amorphous C65H23N5Si7 at 2.751 g/cm³ was studied in ML-r2SCAN+rVV10 (remark: a learned potential made the glass), where its formation energy E_f equals 0.31 eV atom⁻¹. the Ge2OS (0001) surface [R-3m, no. 166] was studied in ML-r2SCAN, where its ionization potential (IP) equals 4.94 eV. amorphous Ge28As10Te62 was studied in an ML model of a learned potential, where its ρ equals 5.26 g/cm3. Within ML-r2SCAN, a stack with a mixed oxide of lutetium (75%) and europium (25%) between amorphous SiO2 and amorphous HfO2 (remark: a learned potential made the glass; this method failed a lab check; the HfO2 is largely crystalline) is found to have a gate threshold voltage shift of -0.302 V. Within ML-r2SCAN+rVV10, Pt(NH3)2Br2 [P-1, no. 2] is found to have an electron effective mass of 0.97 m_e. Within ML-r2SCAN, the Li2Pt3 (114) surface [I4/mmm, no. 139] is found to have a surface energy σ of 1.39 J/m^2. The (01-12) surface of SrZr4(PO4)6 [R-3] (from the bulk band edges) was studied in ML-r2SCAN, where its ionization potential (IP) equals 8.26 eV. a-Si0.49Sr0.37Y0.14OxNy (N/(N+O) = 0.37) was studied in ML-r2SCAN (remark: a learned potential made the glass), where its energy of formation equals -2.49 eV atom⁻¹. Within ML-r2SCAN+U, Ni2ScNbO6 [P-1, no. 2] is found to have a shear modulus of 78 GPa. monolayer MoS2 on Zn(0001) was studied in ML-r2SCAN+rVV10, where its work of separation without relaxation equals 0.47 J/m^2. Rb3NbTe4 [Pnma, no. 62] was studied in ML-r2SCAN and r2SCAN+rVV10, where its high-frequency dielectric constant equals 5.02. Within ML-r2SCAN, Al2Ti3S2N4 [R-3m, no. 166] is found to have a shear modulus of 51 GPa.